Within ML-r2SCAN+rVV10, Sc5Zr2Te3Se2 (Imm2) is found to have a bulk modulus of 85 GPa.

Within ML-r2SCAN+rVV10, Ba2Ge3O8 (R-3m) is found to have a bulk modulus of 136 GPa.

Co3Si2Ge4Ru3 (P6/mmm) was studied in ML-DFT (r2SCAN), where its bulk modulus equals 198 GPa.

RhMn3 (Pmmn) was studied in ML-DFT (r2SCAN), where its bulk modulus equals 118 GPa.